Machine-learning estimates, not calculations

- InGaZnO4 [P2/m], Zn on Ga's site next to interstitial O, an ordered alloy: surrogate HSE (remark: shallow levels aren't counted) (+/0) CTL above the VBM 0.35 eV
- 3C-gallium phosphide, complex formed by a lithium interstitial and a gallium vacancy (Li_i–V_Ga): estimated HSE binding energy of the complex (energy released on pairing) for V_Ga^0 + Li_i^+ -> (V_Ga-Li_i)^+ 0.36 eV